{"compound": "amorphous As51Ta41Mg8 oxide", "method": "an ML model of a learned potential", "dens. [g/cm^3]": 5.04}
{"compound": "amorphous Ga0.46Sr0.27Al0.22Ti0.05O0.695N0.463", "method": "an ML model of a learned potential", "dens. [g/cm^3]": 4.10}
{"compound": "amorphous Si91La9 oxide", "method": "an ML model of a learned potential", "dens. [g/cm^3]": 2.53}
{"compound": "amorphous As32Sb8Ga51Ge9", "method": "an ML model of a learned potential", "dens. [g/cm^3]": 4.94}
{"compound": "amorphous Si34As12S54", "method": "an ML model of a learned potential", "dens. [g/cm^3]": 1.96}
{"compound": "amorphous As88Al12 oxynitride with 30% N", "method": "an ML model of a learned potential", "dens. [g/cm^3]": 3.91}
{"compound": "amorphous Ga23As43Se7S27", "method": "an ML model of a learned potential", "dens. [g/cm^3]": 4.08}
{"compound": "amorphous As10P26Te29Se35", "method": "an ML model of a learned potential", "dens. [g/cm^3]": 4.51}
{"compound": "amorphous 90.1SiO2·9.9Ta2O5", "method": "an ML model of a learned potential", "dens. [g/cm^3]": 3.07}
{"compound": "amorphous Ga31Ge5Te64", "method": "an ML model of a learned potential", "dens. [g/cm^3]": 5.18}
{"compound": "amorphous Ge13Sb7Se5S75", "method": "an ML model of a learned potential", "dens. [g/cm^3]": 2.65}
{"compound": "amorphous Y38Sc30Si20Ta12 oxide", "method": "an ML model of a learned potential", "dens. [g/cm^3]": 4.76}
{"compound": "amorphous Si0.85Y0.15O1.023N0.601", "method": "an ML model of a learned potential", "dens. [g/cm^3]": 3.04}
{"compound": "amorphous Si-Mg-O-N (cation ratio Si:Mg = 58:42, N/(N+O) = 0.08)", "method": "an ML model of a learned potential", "dens. [g/cm^3]": 2.60}
{"compound": "amorphous As12Sb88", "method": "an ML model of a learned potential", "dens. [g/cm^3]": 5.76}
{"compound": "amorphous Sr0.54Si0.26Ta0.2O0.829N0.487", "method": "an ML model of a learned potential", "dens. [g/cm^3]": 4.85}
{"compound": "amorphous Si0.76Y0.24O1.04N0.56", "method": "an ML model of a learned potential", "dens. [g/cm^3]": 3.31}
{"compound": "amorphous 89.5GeO2·10.5Sc2O3", "method": "an ML model of a learned potential", "dens. [g/cm^3]": 3.42}
{"compound": "amorphous Si0.47Mg0.47Ta0.06O0.863N0.465", "method": "an ML model of a learned potential", "dens. [g/cm^3]": 3.29}
{"compound": "amorphous Si-La-O-N (cation ratio Si:La = 84:16, N/(N+O) = 0.33)", "method": "an ML model of a learned potential", "dens. [g/cm^3]": 3.31}
{"compound": "amorphous C19Ge14S67", "method": "an ML model of a learned potential", "dens. [g/cm^3]": 2.20}
{"compound": "amorphous Ga11As70Te13Se6", "method": "an ML model of a learned potential", "dens. [g/cm^3]": 4.85}
{"compound": "amorphous Si17As16Te24Se43", "method": "an ML model of a learned potential", "dens. [g/cm^3]": 4.05}
{"compound": "amorphous 63.9Ga2O3·36.1SrO", "method": "an ML model of a learned potential", "dens. [g/cm^3]": 4.22}